| Formula | Space group | Functional | Predicted band gap [eV] |
|---|---|---|---|
| Cl3 Ga8 H3 P8 | C2/m | ML-HSE06 | 2.47 |
| Cu1 F6 Mn1 | R$\bar{3}$ | ML-HSE06 | 2.97 |
| As1 Ba1 N3 Na2 | R3m | ML-HSE06 | 2.60 |
| Ag3 Bi2 F7 N2 O6 | P$\bar{4}$m2 | ML-HSE06 | 3.68 |